Surrogate-model predictions

* P4/mmm FeNi(101) on Pmn21 Cu2CdSiS4(010): ML-predicted r2SCAN+rVV10 (remark: this method failed a lab check: work of separation) work of separation per unit area 1.3 J/m^2